Calculated results with some random noise added

Within approximate HSE06, Ge on Al's site next to interstitial H in alpha-Al2O3 in R-3c is found to have a binding energy E_b (positive if bound) for E_F at midgap of -0.32 eV.

N_O-Si_Ge in α-quartz germania in P3₁21 was studied in approximate HSE06, where its (1+/0) charge transition level above the VBM equals 1.92 eV.

Within approximate HSE06, vacancy-mediated Al diffusion on the B sublattice in zinc-blende boron nitride in F-43m (triply negative) is found to have a migration barrier in all three dimensions of 3.45 eV.

Within approximate HSE06, Ti_Hf-Y_Hf in monoclinic hafnia in P2₁/c is found to have a binding energy E_b (positive if bound) for neutral defects of -0.32 eV.

Within approximate r²SCAN, vacancy-mediated W diffusion on the Ti sublattice in rock-salt titanium nitride in Fm-3m is found to have a migration barrier in all three dimensions of 4.45 eV.

Within approximate HSE06, C on Si's site next to O on C's site in 4H-SiC in P63mc is found to have a binding energy E_b (positive if bound) for C_Si[0] + O_C[0] → (C_Si–O_C)[0] of 2.67 eV.

Ca_La-Mg_Al in rhombohedral perovskite LAO was studied in approximate HSE06 (remark: the host may rearrange around Ca_La–Mg_Al(+1)), where its binding energy E_b (positive if bound) for Ca_La[0] + Mg_Al[1+] → (Ca_La–Mg_Al)[1+] equals 1.08 eV.

Within approximate HSE06, vacancy-mediated Y diffusion on the In sublattice in bixbyite indium(III) oxide in Ia-3 (triply negative) is found to have a migration barrier in all three dimensions of 2.54 eV.

Within approximate HSE06, N_O-Hᵢ in cubic scandia is found to have a binding energy E_b (positive if bound) for N_O[1-] + Hᵢ[1+] → (N_O–Hᵢ)[0] of 1.33 eV.

Ge_Y-Oᵢ in bixbyite yttria was studied in approximate HSE06 (remark: the host may rearrange around Ge_Y–O_i(+3)), where its (3+/2+) charge transition level above the VBM equals 0.76 eV.

Within approximate HSE06, Hf on La's site next to a vacancy of O in hexagonal La2O3 in P-3m1 (remark: a level of v_O(-1) may be missing) is found to have a binding energy E_b (positive if bound) for Hf_La[1-] + v_O[1-] → (Hf_La–v_O)[2-] of 0.39 eV.

Ga_Si-Liᵢ in α-quartz silica in P3₂21 was studied in approximate HSE06 (remark: Ga_Si–Li_i can rearrange into a lower defect), where its binding energy E_b (positive if bound) for Ga_Si[1-] + Liᵢ[1+] → (Ga_Si–Liᵢ)[0] equals 1.46 eV.